{"compound": "melt-quenched amorphous BC (atomic ratio B:C = 42:58, 2.044 g/cm3)", "method": "ML-r2SCAN+rVV10", "remark": "a learned potential made the glass", "Young's modulus [GPa]": 225}
{"compound": "Au(001) coating on Si-ended W5Si3(110) (W5Si3 structure)", "method": "ML-r2SCAN+rVV10", "remark": "this method failed a lab check", "interface separation energy [J/m2]": 2.50}